# Estimates from a network trained on simulations for real and hypothetical materials (not simulated directly)

non-crystalline Sb₀.₅₄Ge₀.₂₉S₀.₁₇ was studied in ML-DFT (r2SCAN) (remark: a learned potential made the glass), where its static relative permittivity equals 34.
Within an ML model of a dielectric-dependent hybrid + spin-orbit coupling, the β-Al₀.₂₅In₀.₂₅Ga₁.₅O₃/β-AlGaO₃ interface grown on β-In₀.₂₅Ga₁.₇₅O₃(−201) (remark: this method failed a lab check) is found to have a conduction-band edge of β-AlGaO₃ above that of β-Al₀.₂₅In₀.₂₅Ga₁.₅O₃ of 0.6 eV.